ML estimates for materials that may not exist.

formula; symmetry; theory; εs
AlLi14Rb7Si2P8; P2_1; ML-r²SCAN; 12.2
Be4Cu2Sr9O14; C2/m; ML-r²SCAN; 12.4
Pa2RbCsO6; P-1; ML-r2SCANh; 13.9
Ge2CuBr6; P2_1/c; ML-r2SCAN and r2SCAN+rVV10; 11.4
Zr2HfZn3N6; C2/m; ML-r²SCAN; 61.6
Cu5O2(VO4)2; P-1; ML-r2SCAN+U, with HSE06's ε∞; 9.8
Ta2Mg3O8; P-3; ML-r²SCAN; 9.4
CdMgS2; P3m1; ML-r²SCAN; 7.6
Ga2CdSiP4; P-42m; ML-r2SCANh; 11.2
NaAl3O6H2; Pnn2; ML-r²SCAN; 9.4
bismuth orthosilicate (Bi4Si3O12); I-43d; ML-r²SCAN; 14.6
Sr3O4; Fd-3m; ML-PBEsol+U; 12.0
potassium cyanide (KCN); P1; ML-r2SCANh; 4.60
SrCa2CrN4; Pbca; ML-r²SCAN; 15.9
GaCo2BiO5; Pbca; ML-r2SCAN+U and HSE06; 14.2
Zn2LaBa2SbO8; P4/mmm; ML-r²SCAN; 32.2